Estimated by a model fitted to DFT

monoclinic Ti8Se3(001)/L21 Co2MnGe(110) stack
functional: surrogate r²SCAN+rVV10
work of separation: 3.36 J/m²

P-62m TaN(10-10) on Im-3m Li(100)
functional: surrogate r²SCAN+rVV10
work of separation: 3.02 J/m²

tetragonal VNi3(101)/cubic Ge(100) stack
functional: surrogate r²SCAN+rVV10
remark: this method failed a lab check: work of separation
work of separation: 3.4 J/m²

tetragonal MoO2(001)/TiSi2(001) [Cmcm] stack
functional: surrogate r²SCAN+rVV10
work of separation: 2.14 J/m²

orthorhombic BaCO3(001)/trigonal SrMg2N2(0001) stack
functional: surrogate r²SCAN+rVV10
work of separation: 0.73 J/m²

α-Ti3AlC2(0001)/hexagonal LaZn5(0001) stack
functional: surrogate r²SCAN+rVV10
work of separation: 3.95 J/m²

orthorhombic FeAl3Si2(001)/cubic Ag3PO4(100) stack
functional: surrogate r²SCAN+rVV10
remark: this method failed a lab check: work of separation
work of separation: 2.84 J/m²

rhombohedral CuInO2(01-12)/wurtzite-stannite Cu2ZnSiS4(110) stack
functional: surrogate r²SCAN+rVV10
work of separation: 0.62 J/m²

Pnma PdSi(101) on Fd-3m TiW(110) [bcc (110)]
functional: surrogate r²SCAN+rVV10
work of separation: 3.63 J/m²

hexagonal NbSi2(10-10)/cubic Yb(111) stack
functional: surrogate r²SCAN+rVV10
work of separation: 2.63 J/m²

orthorhombic Ca3VN3(010)/hexagonal perovskite Ba5Nb4O15(0001) stack
functional: surrogate r²SCAN+rVV10
work of separation: 1.02 J/m²

Al(001) on SrO(110) (rock salt structure)
functional: surrogate r²SCAN+rVV10
remark: this method failed a lab check: a work of adhesion's change between two substrates
work of separation: 1.6 J/m²

hexagonal Cd(10-11)/hexagonal La(0001) stack
functional: surrogate r²SCAN+rVV10
work of separation: 2.02 J/m²

fcc Cu(110)/cubic SrSe(100) stack
functional: surrogate r²SCAN+rVV10
remark: this method failed a lab check: work of separation
work of separation: 0.99 J/m²

Pmn21 Cu3AsS4(010) on R-3m RbSmO2(0001)
functional: surrogate r²SCAN+rVV10
work of separation: 0.39 J/m²

Pna21 BiInO3(010) on Fd-3m ZnGa2O4(110)
functional: surrogate r²SCAN+rVV10
work of separation: 2.23 J/m²

tetragonal Nb3B2(100)/trigonal MgI2(01-11) stack
functional: surrogate r²SCAN+rVV10
remark: this method failed a lab check: work of separation
work of separation: 1.22 J/m²

fluorite-type NiSi2(110)/orthorhombic K2Se3(100) stack
functional: surrogate r²SCAN+rVV10
remark: this method failed a lab check: work of separation
work of separation: 0.76 J/m²

orthorhombic LaRh(010)/cubic BaSnO3(100) stack
functional: surrogate r²SCAN+rVV10
remark: this method failed a lab check: work of separation
work of separation: 3.44 J/m²

α-W(111)/α-CdP2(100) stack
functional: surrogate r²SCAN+rVV10
remark: this method failed a lab check: work of separation
work of separation: 2.44 J/m²

Pm-3m ThRh3(110) on Pnma GeS(001)
functional: surrogate r²SCAN+rVV10
remark: this method failed a lab check: work of separation
work of separation: 2.81 J/m²

tetragonal Sn(101)/cubic HfN(100) stack
functional: surrogate r²SCAN+rVV10
work of separation: 1.58 J/m²

β-Mo2N(101)/tetragonal FePt(101) stack
functional: surrogate r²SCAN+rVV10
work of separation: 4.22 J/m²

cubic LaH2(110)/orthorhombic LaFeO3(100) stack
functional: surrogate r²SCAN+rVV10
remark: this method failed a lab check: work of separation
work of separation: 1.52 J/m²